At the ML-r²SCAN level, triclinic C18H28CoN6O12 (P-1, no. 2) shows an effective mass of holes in the c direction of 9 m₀. At the ML-r2SCAN+rVV10 level, BaTeC2 (Imm2) shows an effective mass of holes in the c direction of 0.8 m₀. According to ML-r²SCAN, orthorhombic LiRbCs2S2 (Ibam, no. 72) has an effective mass of holes in the c direction of 1.4 m₀. At the ML-r2SCAN+rVV10 level, Cs2LiLuBi2 (Ibam) shows an effective mass of holes in the c direction of 0.4 m₀. At the ML-r2SCAN+rVV10 level, orthorhombic Sr3SbAs (Pmmn, no. 59) shows an effective mass of holes in the c direction of 2.0 m₀. At the ML-r2SCAN+U level, orthorhombic VCaO3 (Cmcm, no. 63) shows an effective mass of holes in the c direction of 15 m₀. According to ML-r2SCAN+rVV10, (H3O)HSeO4 (P212121) has an effective mass of holes in the c direction of 12 m₀. According to ML-r2SCAN+U, trigonal Cr3ZnMn2Si5O18 (P-3m1, no. 164) has an effective mass of holes in the c direction of 11 m₀. According to ML-r²SCAN, Ba2TiF8 (Imm2) has an effective mass of holes in the c direction of 11 m₀. According to ML-r²SCAN, orthorhombic MgAg2SiO4 (Pca2_1, no. 29) has an effective mass of holes in the c direction of 7 m₀. According to ML-r²SCAN, tetragonal AlBiF6 (P4_12_12, no. 92) has an effective mass of holes in the c direction of 2.1 m₀. According to ML-r2SCAN+rVV10, K2Sc2PuS6 (C2/m) has an effective mass of holes in the c direction of 9 m₀. At the ML-r2SCAN+U level, trigonal CrAcTeO6 (P-31c, no. 163) shows an effective mass of holes in the c direction of 10 m₀. According to ML-r²SCAN, orthorhombic CaHgIn2F8 (F222, no. 22) has an effective mass of holes in the c direction of 5 m₀. According to ML-r²SCAN, In4Ti3GeO14 (P-1) has an effective mass of holes in the c direction of 3 m₀. At the ML-r²SCAN level, monoclinic AlCuP2S6 (P2_1/c, no. 14) shows an effective mass of holes in the c direction of 7 m₀.